| Crystal | Symmetry | Functional | Remark | Result |
|---|---|---|---|---|
| Al8GaIr2YZn5 (113) surface | Amm2, orthorhombic | ML-DFT-r2SCAN | - | specific surface energy 1.28 J/m^2 |
| AtGa | Cmcm, orthorhombic | ML-r2SCAN+rVV10 | - | average electron effective mass 0.195 m_0 |
| rhenium contact on AlGaN2(10-10) | - | ML-DFT-r2SCAN | - | interfacial energy γ 2.69 J/m^2 |
| NbPd3(001) (I4/mmm) on a zirconium silicate (110) (I41/amd) substrate | - | ML-r2SCAN+rVV10 with HSE06 band edges | this method failed a lab check | Schottky barrier height for electrons 1.61 eV |